ML-r2SCAN+rVV10 with HSE06 band edges gives cubic BaSnO<sub>3</sub>(110) with a cubic SrTe(100) overlayer, coincidence cell 2 a band offset VBM(SrTe) − VBM(BaSnO<sub>3</sub>) of 2.67 eV.
ML-HSE06 gives orthorhombic O<sub>5</sub>SeSn in No. 62 (remark: without LO-TO splitting) a highest Γ-point phonon frequency of 1029 cm-1.
ML-r2SCAN+rVV10 predicts that amorphous Si75H14Ta11 at 2.498 g/cm³ (remark: a learned potential made the glass) has a formation energy relative to the pure elements of 0.20 eV/atom.
ML-r2SCAN gives cubic Al<sub>2</sub>NNi<sub>6</sub> in No. 225 a modulus of elasticity in shear of 68 GPa.
ML-r2SCAN predicts that amorphous La–Sc–Zr–O–N (17.2 at.% La, 16.8 at.% Sc, 9 at.% Zr, 32.4 at.% O and 24.5 at.% N) (remark: a learned potential made the glass) has an ε(0) of 26.4.
ML-r2SCAN gives the (100) face of tetragonal AlAs<sub>12</sub>Ga<sub>3</sub>In<sub>8</sub> in No. 82 a surface energy σ of 0.70 J/m².
ML-r2SCAN+U gives the (0001) face of rhombohedral As<sub>2</sub>CaFe<sub>2</sub>O<sub>24</sub>P<sub>6</sub> in No. 148 (from the bulk band edges) an ionization energy of 8.57 eV.
ML-r2SCAN predicts that tetragonal B<sub>3</sub>Gd<sub>2</sub>O<sub>14</sub>Rb<sub>3</sub>V<sub>2</sub> in No. 81 has a hole effective mass of 7.3 m_e.
ML-r2SCAN gives the (113) face of orthorhombic GeHf<sub>2</sub> in No. 63 a S adsorption energy (r2SCAN) of -3.70 eV.
ML-r2SCAN+rVV10 predicts that the (100) face of orthorhombic PtS<sub>2</sub> in No. 61 (from the bulk band edges) has an ionization energy of 5.54 eV.
ML-r2SCAN gives the (010) face of orthorhombic AlNi<sub>3</sub>Sc<sub>2</sub> in No. 65 a surface energy σ of 1.57 J/m².
ML-HSE06 gives triclinic Mg<sub>9</sub>N<sub>16</sub>Si<sub>7</sub>Sr in No. 2 an ε<sub>inf</sub> of 4.06.
ML-r2SCAN gives orthorhombic IrPd<sub>5</sub> in No. 71 a modulus of elasticity in shear of 68 GPa.
ML-r2SCAN gives ScMg2HfNi4 in R-3m a bare plasma frequency ω<sub>pl</sub> of 5.18 eV.
ML-r2SCAN gives orthorhombic AsH<sub>16</sub>Na<sub>4</sub>P<sub>3</sub> in No. 63 an average electron effective mass of 0.63 m_e.
ML-r2SCAN with HSE06 band edges gives the TaV<sub>2</sub>/ZnSe(001) interface (remark: this method failed a lab check) an n-type SBH of 1.28 eV.